ML estimates for possibly hypothetical materials (not calculations)

Task: estimate the ML-r2SCAN result for Ru4PtGa5 (P4/mmm).
Answer: plasma frequency 5.92 eV